Estimates, from a fitted model

For each compound: ML-estimated energy gap [eV]; ML-estimated Debye temperature Θ_D [kelvin]; ML-estimated bulk modulus [gigapascals]; ML-estimated energy of formation [eV/atom]
LiHf₃CdS₃N₃: 2.22 312 106 -1.6
InScO3: 4.06 510 181 -2.9
Ca3MoO6: 2.94 505 123 -2.9
K₀.₈Ag₅.₂PS₅Br: 2.23 169 37.6 -0.43
Mn₂.₇₇Ni₀.₂₃O₄: 1.97 483 161 -2.0
CaFe₀.₂Zn₀.₈As₂O₇: 3.38 416 91 -2.0
Ge2SbS1.95Se0.05Cl3: 2.49 167 13.6 -0.64
K₃RhO₄F₃: 1.72 270 31.0 -1.7
C₂.₈₂In₀.₁₈N: 3.30 274 17.3 0.37
RbCeZnSe₃ [Cmcm, #63]: 2.33 179 25.6 -1.7
ErSnH₇: 2.67 306 33.6 -0.07
Ba₃Ir₂O₇: 0.21 300 122 -2.1
Lu₀.₃Bi₀.₇SbS₃: 1.20 210 39.7 -0.57
Cs3Sb2Br3.33I5.67 [P-3m1]: 2.13 116 13.0 -1.1
TlSbP₂S₆: 2.30 189 20.2 -0.38
ordered SrCaB₂O₅: 6.26 460 84 -3.1
PbW0.75Mo0.25O4: 3.63 225 64 -1.9
BaZn₀.₇₅Cd₀.₂₅GeSe₄: 2.50 201 32.8 -1.1
ZnInAuSe₄: 1.28 183 38.5 -0.46
Ag₂Pd₃Se₄: 0.48 189 81 -0.26
Cs₂ScHI₆ [Fm-3m, #225]: 2.84 112 12.2 -1.4
Zn₂WO₄: 1.91 359 122 -1.9
Na₄SeS₀.₇₅Te₀.₂₅: 2.26 288 27.0 -1.2
Cd₃B₁.₉₆Al₀.₀₄O₆: 3.18 337 111 -2.0
LaZnSb5O10 [P21/c]: 3.06 273 54 -1.9
Ag₂PdO₁.₉S₀.₁: 0.35 192 100 -0.39
Ga₂SiTe₆Pb: 0.98 164 28.0 -0.35
La3RhO7: 0.89 373 135 -2.9
Rb₃Tm₃Ge₂S₁₀: 2.94 224 30.0 -1.6
PrHS₀.₉₇Se₀.₀₃: 2.05 355 81 -1.7
Ce₀.₈₆Gd₀.₁₄O₂: 3.14 439 198 -3.8
PbTe₀.₄₅Se₀.₃₅S₀.₁₈O₀.₀₂: 0.35 168 45.4 -0.43